Compound, Symmetry, Method, Result
Sb₂ZnTe₃, No. 36, ML-DFT-HSE06, high-frequency dielectric constant ε_∞ 16.5
LaYFe₄Ge₂₄Pt₄(101̄0), No. 146, an ML model of the study of adsorption in HSE06+D4 (starting from r2SCAN+rVV10's structures), adsorption energy of sulfur from HSE06 with the D4 dispersion correction -1.36 eV